Surrogate-model predictions

Compound & Symmetry & Case & Functional & Remark & Transition level below conduction band (0/-1) [eV] \\
\hline
4H-SiC & P6₃mc, no. 186 & Be incorporated on the C sublattice adjacent to Mg incorporated on the Si sublattice (Be_C–Mg_Si) & ML-HSE06 & shallow levels aren't counted & 1.93 \\